Neither calculated nor measured, every value below is a machine-learned model's estimate of what the named method would find. Some random noise has been added.

For the Be3AsV complex in Si (Fd-3m), we find the surrogate HSE06 overall cluster binding energy (all species neutral, positive when more stable than the fully separated parts) to be 6.21 eV.
Checked the surrogate HSE06 incremental interstitial binding energy for the Ru_i defect bound to the Mg3V cluster in germanium (remark: all defects neutral) and got 2.0 eV.
The surrogate HSE06 data give the binding energy of the added interstitial for the complex formed when H at an interstitial site joins a vacancy decorated with three S on adjacent substitutional sites in Ge (Fd-3m) (remark: all defects neutral) as about 1.88 eV.
For the Ag interstitial added to a complex of one vacancy and one Ga on adjoining lattice sites in Si, the interstitial detachment energy (cost of moving the added interstitial far from the cluster, all species neutral) expected from surrogate HSE06 is about 4.1 eV.
For interstitial Cu attached to a vacant site bordered by one C in substitutional positions in Si (Fd-3m) (remark: all defects neutral), the interstitial trapping energy expected from surrogate HSE06 is 4.3 eV.
If you need the interstitial binding energy (relative to the existing neutral cluster and a distant neutral interstitial, positive if bound) for the vacancy-dopant cluster Al4V in Ge (Fd-3m) after capturing an extra Ta atom between lattice sites, surrogate HSE06 gives about 2.4 eV.
For one Nb atom in an interstitial position with the Se-on-Si substitution as its nearest neighbour in silicon (remark: all defects neutral), the defect-defect binding energy expected from surrogate HSE06 is 0.80 eV.
Density functional theory with surrogate HSE06 puts the binding energy (energy released when two neutral defects form a neutral pair) for SiGe (F-43m) with Ba substituting for Si sitting right next to an interstitial Ru atom at about 2.36 eV.
For the binding energy (drop in energy from two distant neutral defects to one neutral pair) for Ta occupying one Ge site as a nearest neighbour of a single H atom replacing Ge in SiGe (F-43m), the surrogate HSE06 value is about 2.40 eV.
The surrogate HSE06 number for the defect-pair binding energy of the C interstitial in the first coordination shell of F at a site normally held by Ge in SiGe, ordered as zinc blende (the real alloy is random) (remark: all defects neutral) is 3.4 eV.
In the case of the 1NN complex of a single Cl interstitial with the Al_i defect in silicon, the complex binding energy (sum of the two neutral formation energies minus that of the neutral pair) from surrogate HSE06 is 0.5 eV.
Our surrogate HSE06 estimate of the defect binding energy (pair and separate parts all uncharged, positive means bound) for the Al interstitial and substitutional Ru on the Si site in adjacent positions in the silicon lattice is 2.5 eV.
Surrogate HSE06 puts the binding energy (neutral pair relative to its separate neutral parts, positive if bound) for one S atom in an interstitial position adjacent to a single Cl atom replacing Ge in Ge (Fd-3m) at about 2.4 eV.
The entry for germanium with a single Ag atom replacing Ge sitting right next to N at an interstitial site (remark: all defects neutral) records the surrogate HSE06 pair binding energy as 1.1 eV.
For reference, the surrogate HSE06 binding energy (separated minus paired, all defects neutral) for SiGe containing one N atom in place of a host Ge atom and Sb occupying one Si site as nearest neighbours is 1.6 eV.
Checked the surrogate HSE06 association energy (energy released on pairing, with all species neutral) for the nearest-neighbour configuration of W occupying one Si site and a single Nb atom replacing Ge in SiGe, ordered as zinc blende (the real alloy is random) and got 2.05 eV.
With the surrogate HSE06 functional, the neutral-state binding energy for the first-neighbour pair formed by a single Mn interstitial and Ba occupying one Ge site in SiGe (F-43m) works out to 2.6 eV.
